amorphous SiO₂–HfO₂ dielectric stack whose nitrogen oxide interlayer contains 3.6×10¹⁴ cations per square centimetre by ML-r²SCAN (remark: a learned potential made the glass; this method failed a lab check; the HfO2 is largely crystalline) -> threshold-voltage change (ΔVTH) -0.929 V